Estimates, from a fitted model

# ML-estimated formation enthalpy [eV/atom]; ML-estimated highest phonon frequency [cm-1]; ML-estimated Young modulus [GPa]; ML-estimated thermal conductivity [W/(m K)]; ML-estimated melting point T_m [kelvins]
I2O7 (No. 15) -0.15 912 57 5.6 483
Ir7H4S 0.03 1003 194 19.1 1347
Rb4Ti5O12 -3.0 882 93 2.15 1418
TaSnSe2 -0.74 266 68 12.1 1361
FK3Se -2.0 229 37.3 1.47 1051
Sr5Si3Se11 -1.5 452 46.1 0.92 1360
NaZrI3 -1.2 224 24.3 0.70 904
CsLi2YCl6 -2.4 325 29.0 0.75 903
Cu11P6O26 (No. 2) -1.7 1165 105 3.45 1269
Ag2Te2Tl -0.16 146 27.9 4.89 796
Rb7Zn2Cl11 -2.1 264 20.1 0.76 801
GdZn3 -0.37 197 95 18.0 1224
PV2 -0.8 459 285 19.5 2140
YPd -0.9 128 85 47.6 1695
SF2 (No. 135) -1.4 775 15.3 1.79 253
La3Sn2 -0.8 145 68 1.23 1796
Co17Se19 -0.32 252 90 10.9 1278
OP -1.6 1018 27.3 7.7 591
Na3HoF6 -3.6 495 61 2.56 1178
Hf3Si -0.60 345 192 5.6 2324
Zn2Cr2IrF18 -2.2 784 35.4 1.47 567
ZrGeF6 -3.2 619 55 1.49 733
K3GaN2 -0.26 611 47.0 2.69 975
PrTl -0.52 102 47.7 15.2 1427
YPd2 -0.8 230 133 24.0 1781
Ag2O6Si2Zn -2.1 1050 76 1.58 1204
Fe23C6 (No. 225) 0.04 666 188 13.1 1416
TlAg2Se2 (No. 139) -0.18 179 32.6 4.44 819
SrCo5 0.05 283 117 18.0 1406
EuHf2Cu4P9 -0.69 423 140 3.44 1387
CeMn2O6 -2.6 690 190 5.4 1841
AgO3 0.13 922 46.5 5.4 558